NiSb(10-11) on Bi2O2Se(101), fit 2 by ML-r²SCAN+rVV10 (remark: this method failed a lab check) -> interface separation energy 1.12 J m-2
Ba1 Na1 Pa1 Se4 in I4mm, #107 by ML-r²SCAN+rVV10 -> electron effective mass 6.6 m₀
Ca4 Li7 Ni7 Pd17 in P4/mmm, #123 by ML-r2SCAN -> intraband plasma frequency 3.46 eV
Ag2 Al5 Ca1(1 0 0) surface in Immm, #71 by ML-r2SCAN -> work function Φ 4.17 eV